Estimates from a network trained on simulations for known or invented materials

Calculations on Ga8Ag (space group I4/mmm) with ML-r²SCAN yield a G-modulus of 9.6 GPa.
With ML-r²SCAN, we obtain for Al3Ag8Sr3 (space group C2/m, #12) a G-modulus of 20.1 GPa.
Calculations on AlGaZnSi10O24 (space group P1, #1) with ML-GGA-PBEsol yield a G-modulus of 24.9 GPa.
Calculations on SrB4Se7 (space group Pmn21, #31) with ML-r²SCAN yield a G-modulus of 39.9 GPa.